formula & theory & remark & result \\
\hline
SnTe(110) [Fm-3m]/Mg$_{3}$BN$_{3}$(10-12) [P6$_{3}$/mmc] & ML-r²SCAN+rVV10 & this method failed a lab check & work per unit area to separate the interface into two free surfaces 1.08 J m-2 \\
SiGe (18.75% Ge)–SiGe (40.625% Ge) heterointerface, pseudomorphic on Si$_{0.5}$Ge$_{0.5}$(001) & ML-HSE06 + spin-orbit coupling & this method failed a lab check & barrier height for holes going from the first layer to the second layer -0.11 eV \\